Output of a DFT surrogate (not first-principles results).

Task: estimate the ML-r²SCAN and r²SCAN+rVV10 result for RbGaAl$_2$Cl$_8$ [R$\bar{3}$, no. 148].
Answer: static k value 9.4

Q: What does ML-DFT (r2SCAN) give for Pb$_3$(CdO$_4$)$_2$ [C2/c, no. 15]?
A: The static k value is 14.9.

Task: estimate the ML-DFT (r2SCAN) result for Mg$_2$CaSe$_3$ [P6$_3$/mcm, no. 193].
Answer: static k value 14.7

Task: estimate the ML-r²SCAN+U and HSE06 result for Ca$_2$In(VO$_4$)$_2$·2H$_2$O [P$\bar{1}$, no. 2].
Answer: static k value 10.0